These calculated values have been blurred a little, so none is exact

At the approximate HSE06 level, the Cl_C-P_C pair in 4H-SiC shows a reaction energy gain for Cl_C(-1) + P_C(+1) + e⁻ → Cl_C–P_C(-1) of 0.34 eV.
According to approximate HSE06, a nearest-neighbor pair of Li at a Ga site and As in place of one N atom in wurtzite GaN (P63mc) (remark: As_N–Li_Ga(+2) can rearrange into a lower defect; As_N–Li_Ga(+2) has rearranged away from the named sites; As_N–Li_Ga can rearrange into a lower defect) has a ε(+2/+1) above the valence band maximum of 0.65 eV.
At the approximate r2SCAN level, Au_int with charge -1 in bixbyite Y2O3 shows a migration barrier (in all three dimensions) of 1.47 eV.
According to approximate r2SCAN, Au_i^+1 in GaSb (zinc-blende) has a migration barrier (in all three dimensions) of 1.19 eV.
At the approximate r2SCAN level, Pt migration by the interstitial mechanism in HfSiO4 (I41/amd) (zircon-type, charge 0) shows an activation energy for migration (along [0 0 1]) of 0.8 eV.
According to approximate HSE06, a complex of substitutional Mg on the B site and substitutional Mg on the B site at nearest-neighbour separation in cubic BN has a binding energy (positive if they attract) (Mg_B(-1) + Mg_B(-1) → Mg_B–Mg_B(-2)) of -1.1 eV.
According to approximate HSE06, the Ga-on-Al substitution in the first coordination shell of Mg on the Al sublattice in corundum (Al2O3) has a charge-neutral pair binding energy of -0.25 eV.
At the approximate r2SCAN level, Ta in interstitial configuration with charge +2 in LaAlO3 (R-3c) (rhombohedral, unpaired electrons: 1) shows a rate-limiting migration barrier (in all three dimensions) of 1.32 eV.
According to approximate HSE06, La at a Hf site next to a Ta_Hf substitution in m-HfO2 has a binding energy (positive if they attract) (La_Hf(-1) + Ta_Hf(-1) → La_Hf–Ta_Hf(-2)) of -0.3 eV.
At the approximate HSE06 level, the Cu_Ga substitutional defect next to C at a site normally held by As in zinc-blende GaAs (remark: C_As–Cu_Ga(0) may not be converged) shows a binding energy (positive if they attract) (Fermi level at the valence band's top) of -0.36 eV.
At the approximate HSE06 level, the Ga_Hf-Ta_Hf pair in HfZrO4 (Pc) (an ordered alloy) (remark: some electrons of Ga_Hf–Ta_Hf(-4) may be the host's own; the host may rearrange around Ga_Hf–Ta_Hf(-4)) shows a ε(-2/-4) referenced to the valence band edge of 5.69 eV.
According to approximate HSE06, the Mg-on-Ti substitution paired with Sc at a site normally held by Ti at nearest-neighbour distance in tetragonal SrTiO3 (remark: sensitive to the host's soft mode; the perfect host can distort, which the reference lacks; Mg_Ti–Sc_Ti(-1) has rearranged away from the named sites; the host may rearrange around Mg_Ti–Sc_Ti(-1)) has a ε(-1/-3) referenced to the valence band edge of 0.61 eV.
According to approximate HSE06, the 1NN complex of the V_Si defect with one H atom in an interstitial position in zinc-blende SiGe (F-43m) (an ordered alloy) has a binding energy (positive if they attract) (between neutral defects) of 2.68 eV.
At the approximate HSE06 level, an empty Cd lattice site as a nearest neighbour of substitutional As on the Te site in zinc-blende CdTe (F-43m) (remark: As_Te–v_Cd(+3) can rearrange into a lower defect; As_Te–v_Cd can rearrange into a lower defect; the host may rearrange around As_Te(+1)) shows a fixed-charge binding energy for As_Te(+1) + v_Cd(0) + 2 h⁺ → As_Te–v_Cd(+3) of 1.8 eV.
At the approximate r2SCAN level, Ge_Si bound to a nearest-neighbour Si vacancy in NiSi2 (fluorite-type) shows a kinetic barrier to long-range diffusion (in all three dimensions) of 1.19 eV.
According to approximate r2SCAN, B_i in charge state +3 in TiO2 (I41/amd) (anatase) has a migration barrier (in all three dimensions) of 0.82 eV.
According to approximate r2SCAN, vacancy-mediated antimony diffusion in Si (Fd-3m) (diamond-cubic, on Si's site, paired with a vacancy of Si, charge +1) has a migration energy (in all three dimensions) of 1.27 eV.
According to approximate r2SCAN, K migration by the interstitial mechanism in Ge (Fd-3m) (diamond-cubic, charge +1) has a migration barrier (in all three dimensions) of 1.41 eV.
At the approximate HSE06 level, substitutional Sn on the Ga site as a nearest neighbour of the W-on-In substitution in InGaZnO4 (P2/m) (an ordered alloy) (remark: Sn_Ga–W_In(+3) can rearrange into a lower defect) shows a pair binding energy at total charge +3 of -0.52 eV.
According to approximate HSE06, the Hf-on-Si substitution directly beside a vacancy left by a missing N atom in β-Si3N4 has a -1/-2 level, VBM-referenced of 4.61 eV.
At the approximate HSE06 level, the Mg_Zr substitutional defect with Hf substituting for Zr as its nearest neighbour in monoclinic ZrO2 shows a binding energy for all-neutral constituents of 0.03 eV.
At the approximate HSE06 level, a vacancy of Al next to interstitial H in wurtzite AlN (P63mc) (remark: v_Al can rearrange into a lower defect) shows a binding energy evaluated at mid-gap of 4.82 eV.
According to approximate HSE06, substitutional sulfur on the oxygen sublattice beside arsenic in place of one silicon atom in alpha-quartz SiO2 (P3221) has a +1/0 thermodynamic level (from VBM) of 4.7 eV.
At the approximate HSE06 level, O on S's site next to a vacancy of Mo in bulk 2H-MoS2 shows a Fermi-level-dependent binding energy at the valence band's top of 0.55 eV.
At the approximate HSE06 level, In on Ga's site next to a vacancy of O in β-Ga2O3 shows a neutral-state association energy of 0.14 eV.
At the approximate HSE06 level, the 1NN complex of an interstitial H atom with Zr occupying one Sc site in cubic Sc2O3 (Ia-3) shows a +2/0 thermodynamic level below the CBM of 2.21 eV.
At the approximate r2SCAN level, He_i in Au (Fm-3m) (fcc) (remark: The final single points moved r2SCAN's barrier by -0.08 eV, so it depends on the k-points, or on which electronic state a run finds) shows a migration barrier (in all three dimensions) of 0.07 eV.
At the approximate HSE06 level, O vacancy in A-La2O3 shows a position of the +1/0 level above the VBM of 4.37 eV.
At the approximate HSE06 level, a nearest-neighbor pair of an O_i interstitial and an O interstitial in bixbyite In2O3 shows a binding energy of the complex formed via O_i(-2) + O_i(0) → O_i–O_i(-2) of 0.3 eV.
At the approximate HSE06 level, C-site As with an adjacent C vacancy [-1] in diamond (remark: r2SCAN's barrier changed by -0.77 eV from the smaller supercell to the larger, so it may not be converged in the cell's size) shows a long-range migration barrier (in all three dimensions) of 8.33 eV.
According to approximate HSE06, Hf in interstitial configuration in charge state +2 in quartz-type GeO2 (remark: The program warned of excitonic_instability at the lowest form or on the highest hop, so an electronic state may not be the lowest; At the highest saddle the closed shell isn't the lowest electronic state) has an energy barrier for diffusion (excluding formation) (along [0 0 1]) of 2.16 eV.